Estimates, from a fitted model

For each compound: ML-estimated band gap energy [electron-volts]; ML-estimated heat of formation [eV per atom]
Ca3SbBS3 = 2.05 -1.5
SiSn0.4Sb1.6 = 0.40 0.03
LaMnP0.8As0.2O6 = 2.86 -2.8
Ca3Tl2V4Co2O18 = 1.86 -2.3
Tl0.15Rb0.85H2I3O9 = 3.87 -0.71
YErV2O8 = 3.64 -3.2
Bi3ISe4 = 0.79 -0.32
K0.7Na0.3AsSe2 = 1.92 -0.65
terbium dysprosium oxide Tb1.3Dy0.7O3 = 4.48 -3.8
AlH2INO2F3 = 3.62 -1.7
Cs2AgBi0.59Sb0.41Br6 = 2.15 -1.2
K3Sb0.94Bi1.06Cl9 (P321, No. 150) = 2.69 -1.5
CeHgO3 = 2.83 -2.4
Ba4LiAs3O12 = 5.12 -2.6
indium gallium nitride In0.8Ga0.2N = 1.26 -0.20
rubidium lithium zinc sulfide RbLiZnS2 = 3.76 -1.3
RbV(AgS2)2 = 1.59 -0.72
Li3.91Cr1.09TeO6 = 2.77 -2.1
calcium niobium oxide CaNb4O11 = 3.71 -3.0
barium palladium nitride BaPdN2 = 0.67 -0.41
Ga0.1In0.9GeTe3 (R-3) = 0.93 -0.27
sodium praseodymium sulfide NaPrS2 = 3.33 -2.1
CsBeSb0.1As0.9S4 = 2.69 -0.8
Ge0.96Sn0.04O = 2.38 -1.4